monoclinic Ni1 O10 P2 Ti2 [P21/c], evaluated at temperature T = 300 K by ML-r2SCAN+U → specific-heat-weighted anharmonic phonon linewidth in percent of frequency 1.60